Estimates for ideal, clean interfaces

Formula	Theory	Remark	Result
Au(111)/andalusite-structured Al2SiO5(101) interface	ML-r²SCAN+rVV10	this method failed a lab check: a work of adhesion's change between two substrates	ideal work of separation (W_sep) 0.45 J/m^2
Fm-3m ScS(100) on Pnma LaAsTe(001)	ML-r²SCAN+rVV10	this method failed a lab check: work of separation	separation work 0.83 J/m^2
Pmmn Cu3Al(100) on Pm-3m TbHg(111)	ML-r²SCAN+rVV10	-	separation work 2.35 J/m^2
MoN(10-10) with a PtSi(100) overlayer	ML-r²SCAN+rVV10	-	separation work 2.73 J/m^2
YGe(111) with a Fe(100) overlayer	ML-r²SCAN+rVV10	-	separation work 3.27 J/m^2
YCu5(0001) with a PtSe2(0001) overlayer	ML-r²SCAN+rVV10	-	separation work 1.63 J/m^2
P6/mmm LaGa2(0001) on C2/c SrAl4O7(110)	ML-r²SCAN+rVV10	this method failed a lab check: work of separation	separation work 1.86 J/m^2
Zr(10-10) with a VB(010) overlayer	ML-r²SCAN+rVV10	-	separation work 4.66 J/m^2
YNi2(110) with a Cu(111) overlayer	ML-r²SCAN+rVV10	-	separation work 3.4 J/m^2
Fm-3m SrS(100) on Fdd2 Ba3P4(100)	ML-r²SCAN+rVV10	-	separation work 0.4 J/m^2
Pnma TiB(001) on Fm-3m CaSe(100)	ML-r²SCAN+rVV10	this method failed a lab check: work of separation	separation work 1.41 J/m^2
BaWO4(001) with a Ca2ZnN2(001) overlayer	ML-r²SCAN+rVV10	-	separation work 0.6 J/m^2
I4/mmm ZrH2(101) on Cm InGa3N4(010) [wurtzite (11-20)]	ML-r²SCAN+rVV10	this method failed a lab check: work of separation	separation work 2.07 J/m^2
ZnF2(101) with a SrMg2Sb2(10-11) overlayer	ML-r²SCAN+rVV10	-	separation work 0.94 J/m^2
Nb2Se(001) with an Ir(111) overlayer	ML-r²SCAN+rVV10	-	separation work 2.65 J/m^2
Fm-3m ErAs(100) on Cmcm ZrSi2(010)	ML-r²SCAN+rVV10	-	separation work 2.05 J/m^2